# Approximate values from a learned model for real and hypothetical materials (not calculations)

Formula  Symmetry  System  Method  Remark  Result
MgLiAs  F-43m  germanium substitutional on arsenic  an ML model of the study of a defect (r2SCAN+rVV10, against HSE06's band edges, with one trapped carrier's self-interaction removed)  further charges may be stable  defect's formation energy in mid-gap, under the growth that favours it 0.65 eV
SnMg5La5NaBa  P-1  -  ML-DFT (r2SCAN)  -  estimated band gap 0.00 eV
Fm-3m ScSe(100) on I4/mcm Nb5Ge3(110)  -  -  ML-r2SCAN+rVV10  this method failed a lab check  work of separation 2.10 J/m²
PbAgRbSb2S5(111) surface  P-1  -  ML-DFT (r2SCAN)  -  ionization potential 4.55 eV